Machine-learning estimates for materials that may not exist (not simulated directly):

At the ML-r2SCAN meta-GGA level, PdPt5 intermetallic [P-3m1, trigonal] shows an energy of formation of 0.0 eV/atom.

According to ML-r2SCAN meta-GGA, ZrAl6V2Fe11 [P4/mmm] has an energy of formation of -0.2 eV/atom.

At the ML-r2SCAN meta-GGA level, Hf2Mn2Te11Se11 [Pm] shows an energy of formation of -0.5 eV/atom.

At the ML-r2SCAN meta-GGA level, La3Mg3Ag9Sn2Sb6 [I-4m2] shows an energy of formation of -0.5 eV/atom.

According to ML-r2SCAN meta-GGA, CaNi2Sb2 [P1] has an energy of formation of -0.5 eV/atom.

According to ML-r²SCAN+rVV10, Y4SnBi2 [I-42d] has an energy of formation of -0.9 eV/atom.

At the ML-r2SCAN meta-GGA level, Ni5Te2Pd5Au8 [P4/nmm, tetragonal] shows an energy of formation of -0.1 eV/atom.

At the ML-r2SCAN meta-GGA level, HfIr4Al3 intermetallic [P4/mmm, tetragonal] shows an energy of formation of -1.0 eV/atom.

According to ML-HSEsol, the titanium niobium vanadium oxide TiNbV4O12 [P-1, triclinic] has an energy of formation of -2.8 eV/atom.

At the ML-r2SCAN meta-GGA level, SnZnPb intermetallic [Pnma, orthorhombic] shows an energy of formation of 0.1 eV/atom.

According to ML-r2SCAN meta-GGA, GeBiRu3Rh3 [P6mm] has an energy of formation of 0.0 eV/atom.

At the ML-r2SCAN meta-GGA level, the calcium silver silicide Ca5AgSi4 [Imm2, orthorhombic] shows an energy of formation of -0.5 eV/atom.